ML-r²SCAN predicts that the Ba2MnMoO6 (110) surface (No. 225) has a specific surface energy of 0.9 J/m².